Estimated by a model fitted to DFT

TiO2, +3 state of interstitially diffusing As, rutile / estimated HSE06 / migration barrier 1.17 eV
germanium, interstitial Ta carrying total charge +1 / surrogate HSE06 / long-range migration barrier 1.59 eV
ZnO, mobile interstitial Mn in charge state 0, wurtzite / ML-predicted r2SCAN / migration barrier 0.6 eV
SiC (space group F-43m), chlorine migration by the vacancy mechanism, 3C, on Si's site, paired with a vacancy of Si, charge -1 / ML-estimated r2SCAN / kinetic barrier to long-range diffusion 4.67 eV
ZnSe (space group F-43m), Hf migration by the interstitial mechanism, zinc-blende, charge 0 / ML-predicted r2SCAN / migration barrier 1.15 eV
Sc2O3 (space group Ia-3), Pd_i with charge +2, bixbyite / estimated HSE06 / migration barrier 1.93 eV
MgO, interstitial As atom in the +5 charge state, rock-salt / ML-r2SCAN / migration barrier 3.17 eV
AlN (space group P63mc), Ar migration by the interstitial mechanism, wurtzite, charge 0 / ML-predicted HSE06 / diffusion barrier 1.02 eV